# Output of a DFT surrogate (not first-principles results)

ML-r²SCAN+rVV10 run on Lu8Zn4SiGe3As16 in P-1 finished: κL (avg., isotopically pure, 300 K, r2SCAN-BTE) = 1.78 W/mK
ML-r2SCAN run on monoclinic AlSrSbO₅ in C2/c, #15, temperature: 300 K finished: κ_lat without phonon-isotope scattering = 5.8 W/mK
ML-r2SCAN run on AgTmO2 in Pna21, at 300 K finished: κ_lat without phonon-isotope scattering = 1.82 W/mK
ML-r2SCAN run on rhombohedral MoY₆O₁₂ in R3̄, #148 finished: κL (avg., isotopically pure, 300 K, r2SCAN-BTE) = 3.8 W/mK
ML-r²SCAN+rVV10 run on rhombohedral Ag₄Ga₈SbAs₃S₈ in R3̄c, #167 finished: κL (avg., isotopically pure, 300 K, r2SCAN-BTE) = 1.04 W/mK
ML-r²SCAN+rVV10 run on Ga2S3 in R-3c finished: κL (avg., isotopically pure, 300 K, r2SCAN-BTE) = 3.21 W/mK
ML-r²SCAN+rVV10 run on monoclinic AlSr₂NaP₃ in C2/m, #12 finished: κL (avg., isotopically pure, 300 K, r2SCAN-BTE) = 2.89 W/mK
ML-r²SCAN+rVV10 run on monoclinic ScLaCs₂O₄ in C2/c, #15, temperature: 300 K finished: κ_lat without phonon-isotope scattering = 1.80 W/mK
ML-r2SCAN run on orthorhombic NbY₂O₅ in P2₁2₁2₁, #19, temperature: 300 K finished: κ_lat without phonon-isotope scattering = 3.8 W/mK
ML-r2SCAN run on Be3P2 in Ia-3, at 300 K finished: κ_lat without phonon-isotope scattering = 19.3 W/mK
ML-r2SCAN run on orthorhombic SnCdSi₁₄ in Pnma, #62 finished: κL (avg., isotopically pure, 300 K, r2SCAN-BTE) = 9.1 W/mK
ML-r2SCAN run on orthorhombic Al₂Ba₂O₅ in Pbca, #61 finished: κL (avg., isotopically pure, 300 K, r2SCAN-BTE) = 1.99 W/mK
ML-r2SCAN run on triclinic C₁₂H₁₅N₃O₄ in P1, #1, temperature: 300 finished: κL (avg., isotopically pure, 300 K, r2SCAN-BTE) = 1.47 W/mK
ML-r2SCAN run on monoclinic ScYTe₃ in Pm, #6, temperature: 300 finished: κL (avg., isotopically pure, 300 K, r2SCAN-BTE) = 1.99 W/mK
ML-r2SCAN run on cubic Si₇Se₁₂S₂ in I4₁32, #214, temperature: 300 finished: κL (avg., isotopically pure, 300 K, r2SCAN-BTE) = 0.87 W/mK
ML-r²SCAN+rVV10 run on tetragonal ZnCd₄Se₅ in I4̄, #82 finished: κL (avg., isotopically pure, 300 K, r2SCAN-BTE) = 4.7 W/mK
ML-r2SCAN run on hexagonal Ga₂K₃F₉ in P6₃/mmc, #194, temperature: 300 K finished: κ_lat without phonon-isotope scattering = 0.90 W/mK
ML-r2SCAN run on triclinic Cu₃Mn₂Ta₃O₉F₇ in P1̄, #2, temperature: 300 K finished: κ_lat without phonon-isotope scattering = 2.61 W/mK
ML-r2SCAN run on hexagonal CoKS₂ in P6₃/mmc, #194, temperature: 300 K finished: κ_lat without phonon-isotope scattering = 13.6 W/mK
ML-r2SCAN run on monoclinic Ca₄SrS₅ in C2/m, #12, temperature: 300 K finished: κ_lat without phonon-isotope scattering = 9.0 W/mK
ML-r2SCAN run on monoclinic TaMg₂N₃ in C2/m, #12 finished: κL (avg., isotopically pure, 300 K, r2SCAN-BTE) = 11.0 W/mK
ML-r2SCAN run on monoclinic PbLa₂CaO₆ in P2₁/c, #14 finished: κL (avg., isotopically pure, 300 K, r2SCAN-BTE) = 2.43 W/mK
ML-r²SCAN+rVV10 run on cubic AgLiCl₂ in Fd3̄m, #227 finished: κL (avg., isotopically pure, 300 K, r2SCAN-BTE) = 0.85 W/mK
ML-r2SCAN run on orthorhombic InKSiS₄ in Cmcm, #63 finished: κL (avg., isotopically pure, 300 K, r2SCAN-BTE) = 1.33 W/mK